Estimates, from a fitted model

Columns: ML-estimated band-gap energy [eV]; ML-estimated bulk modulus [GPa]; ML-estimated total thermal conductivity [W m⁻¹ K⁻¹]; ML-estimated highest zone-centre phonon frequency [cm⁻¹]
Ba₀.₉₅Al₀.₀₅O is 4.2, 75, 1.35, 260
SrLi₄(AlO₃)₂ is 6.6, 86, 2.67, 850
BaGeV₁.₉₂P₀.₀₈O₈ [C2/m, #12] is 2.9, 64, 2.52, 1000
Bi₁.₀₈In₀.₉₂Se₃ [R3̄m, #166] is 0.8, 41.3, 0.65, 190
P₂S₂.₉₄Se₀.₀₆ is 2.9, 14.1, 2.03, 570
Sn0.95Si0.05S is 1.2, 33.3, 1.10, 360
Zn3SiTe is 1.4, 54, 2.44, 360
H₂C₄SeO is 2.2, 11.1, 3.23, 3400
LaAgTeO [R3̄m, #166] is 2.3, 68, 1.63, 380
NbAg3S4 [P-43m] is 2.5, 25.5, 1.23, 410
Tb₆MgSe₁₀ is 2.0, 69, 1.02, 250
CdSnSb₂ is 0.09, 47.9, 3.41, 190
K₂Rb₂Sn₂Se₃S₃ is 2.4, 16.1, 0.74, 350
Rb1.84K0.16SnH6 is 3.4, 11.6, 1.29, 1700
NdTiAgO4 is 3.1, 131, 1.42, 750
SiPPd is 1.0, 121, 9.6, 500
RhPSe₄ is 1.2, 32.8, 4.48, 490
Cd₂CsF is 2.2, 22.2, 2.35, 160
CsVSe₂O₇ is 2.7, 26.8, 1.17, 970
CdSi₀.₀₁Sn₀.₉₉P₂ is 1.2, 65, 6.7, 370
SnCr₆Cl₇Br₇ is 2.1, 20.1, 0.87, 370
Cs2.95Li0.05As5O9 is 3.8, 16.0, 1.21, 830
In₁.₃Cu₀.₇Se₂.₆₅ is 1.0, 38.3, 2.49, 220
C0.7O0.3 is 2.4, 16.7, 10.3, 2300